{"compound": "Pb (100)/monolayer ZrS3 contact", "method": "ML-r2SCAN+rVV10 with HSE06 band edges", "remark": "this method failed a lab check", "Schottky barrier height for electrons [eV]": 0.1}
{"compound": "RuAl (110)/monolayer MoS2 contact", "method": "ML-r2SCAN+rVV10 with HSE06 band edges", "remark": "this method failed a lab check", "Schottky barrier height for electrons [eV]": 0.8}
{"compound": "Pb (100)/monolayer GeS contact", "method": "ML-r2SCAN+rVV10 with HSE06 band edges", "remark": "this method failed a lab check", "Schottky barrier height for electrons [eV]": 0.9}
{"compound": "Hf (0001)/monolayer WSSe (Se side down) contact", "method": "ML-r2SCAN+rVV10 with HSE06 band edges", "remark": "this method failed a lab check", "Schottky barrier height for electrons [eV]": 0.8}
{"compound": "RuAl (110)/monolayer WSi2N4 contact", "method": "ML-r2SCAN+rVV10 with HSE06 band edges", "remark": "this method failed a lab check", "Schottky barrier height for electrons [eV]": 1.2}
{"compound": "Pt (111)/monolayer GeS contact", "method": "ML-r2SCAN+rVV10 with HSE06 band edges", "remark": "this method failed a lab check", "Schottky barrier height for electrons [eV]": 1.2}
{"compound": "monolayer ZrNCl on Cu(111)", "method": "ML-r2SCAN+rVV10 with HSE06 band edges", "remark": "this method failed a lab check", "Schottky barrier height for electrons [eV]": 0.2}
{"compound": "Tl (0001)/monolayer Bi2Te3 contact", "method": "ML-r2SCAN+rVV10 with HSE06 band edges", "remark": "this method failed a lab check", "Schottky barrier height for electrons [eV]": -0.8}